AgAu5Zn8 (space group I-4) was studied in ML-r2SCAN meta-GGA, where its interband ε2 (0.5 eV) equals 129.

Within ML-r2SCAN+rVV10, MnCo₃Ni₂TeO₈ (space group P3̄m1) is found to have a highest plasma frequency of 1.4 eV.

Within ML-r2SCAN meta-GGA, ZnGaAlSSe₃ (space group P1) is found to have a r2SCAN gap without the coupling of 2.6 eV.

Within ML-r2SCAN+rVV10 shifted to the HSE06 gap, Be(NH3)2I2 (space group C2/m) is found to have an onset of direct absorption at 1 per μm of 4.9 eV.

P63/mmc Ti(10-10) on Fm-3m LiCl(100) was studied in ML-r2SCAN+rVV10 with HSE06 band edges (remark: this method failed a lab check), where its hole barrier equals 5.4 eV.

Fe4MgGe (space group C2/m) was studied in ML-r2SCAN meta-GGA, where its lowest plasma frequency equals 4.1 eV.

Within ML-r2SCAN+U shifted to the HSE06 gap, LaCoB₅O₁₀ (space group P1) is found to have a refractive index at 589 nm of 1.7.

Within ML-r2SCAN+rVV10, Ag15Nb2V3S20 (space group P-42m) is found to have a hole density of states mass of 1.7 m_e.

Within ML-r2SCAN with HSE06 band edges, F on S's site in Er2HfS5 (space group Pnma) (in the growth that favours it most) (remark: further charges may be stable) is found to have a formation energy with Fermi level at valence band top (charge 0) of 1.2 eV.

MnCr₉FeRu₇O₇ (space group P1) was studied in ML-r2SCAN meta-GGA, where its Curie Weiss temperature equals -1306 K.

Within ML-r2SCAN+rVV10 shifted to the HSE06 gap, Ba₂PI (space group R3̄m) is found to have an onset of direct absorption at 10 per μm of 2.5 eV.

Within ML-r2SCAN+rVV10, Zr2MnSnS3O6 (space group P-1) is found to have a hole mass (along c) of 5 m_e.

CaPd₃F₉ (space group Cc) was studied in ML-r2SCAN meta-GGA, where its Poisson ratio equals 0.31.

Within ML-r2SCAN meta-GGA, Nb₃MnIr₄ (space group Pmmm) is found to have a universal anisotropy index of 0.7.

Cu₂PdI₈ (space group C2/m) was studied in ML-r2SCAN+rVV10, where its states at Fermi level equals 0.36 per eV per atom.

Rb₂Ra(SeO₄)₂ (space group R3̄m) was studied in ML-r2SCAN meta-GGA, where its gap slope with pressure equals 69 meV/GPa.